Surrogate-model predictions

| compound | symmetry | system | functional | remark | result |
|---|---|---|---|---|---|
| diamond (carbon) | - | pair made of substitutional Ga and H in an interstitial position (Ga_C–H_i) | ML-predicted HSE | - | binding energy (positive if they attract) (Ga_C(-1) + H_i(0) → Ga_C–H_i(-1)) -0.26 eV |
| monoclinic IGZO | #10 | pair made of a Sr atom occupying a Ga lattice site and a vacant In site (SrGa–VIn), compositionally ordered alloy | ML-estimated HSE | shallow levels aren't counted | transition level below conduction band (+1/0) 2.3 eV |
| BN | F-43m | Pt migration by the interstitial mechanism, zinc-blende, charge +1 | estimated HSE | - | migration barrier 1.46 eV |
| tetragonal zirconium dioxide | - | interstitial Pt (Pt_i) diffusion, neutral charge state | surrogate r²SCAN | - | migration barrier 1.51 eV |
| HfZrO4 | Pc | Al on Zr's site next to Lu on Hf's site, an ordered alloy | surrogate HSE | - | binding energy (positive if they attract) (Al_Zr(+1) + Lu_Hf(0) → Al_Zr–Lu_Hf(+1)) 1.21 eV |
| bcc niobium | - | Va_Nb-mediated Ru_Nb diffusion | ML-predicted r²SCAN | - | migration barrier 1.57 eV |
| rhombohedral LaAlO3 | R-3c | Mn on La's site next to Si on Al's site | ML-HSE | - | binding energy (positive if they attract) (between neutral defects) 3.52 eV |
| zinc-blende cadmium telluride | - | interstitial Mn (Mn_i) diffusion, 1+ charge state | surrogate HSE | - | migration barrier 0.46 eV |
| 2H-WSe2 | P63/mmc | Ti on W's site next to interstitial Cl | ML-estimated HSE | - | binding energy (positive if they attract) (Ti_W(-2) + Cl_i(+1) → Ti_W–Cl_i(-1)) 1.41 eV |
| tetragonal hafnium silicate | #141 | pair made of a F atom occupying an O lattice site and Na in an interstitial position (F_O–Na_i) | ML-HSE | - | binding energy (positive if they attract) (F_O(+1) + Na_i(+1) → F_O–Na_i(+2)) -0.32 eV |
| zinc-blende ZnSe | - | interstitial Ti (Ti_i) diffusion, 2+ charge state | surrogate HSE | - | migration barrier 1.27 eV |
| rutile tin dioxide | #136 | pair made of a Se atom occupying an O lattice site and H in an interstitial position (Se_O–H_i) | ML-predicted HSE | shallow levels aren't counted | transition level above valence band (+5/+3) 0.23 eV |
| sinoite (disilicon dinitride oxide) | - | pair made of an Al atom occupying a Si lattice site and Ni in an interstitial position (Al_Si–Ni_i) | estimated HSE | shallow levels aren't counted | transition level above valence band (-1/-3) 6.57 eV |
| beta-silicon nitride | - | pair made of a Ge atom occupying a Si lattice site and a Sn atom occupying a Si lattice site (GeSi–SnSi) | ML-predicted HSE | - | binding energy (positive if they attract) (Fermi level at the conduction band's bottom) -2 eV |
| zinc-blende gallium arsenide | #216 | pair made of a B atom occupying a Ga lattice site and Mn in an interstitial position (B_Ga–Mn_i) | ML-predicted HSE | shallow levels aren't counted | transition level above valence band (+1/0) 0.86 eV |
| rhombohedral lithium tantalate | - | interstitial B (B_i) diffusion, 1- charge state | estimated r²SCAN | - | migration barrier 1.35 eV |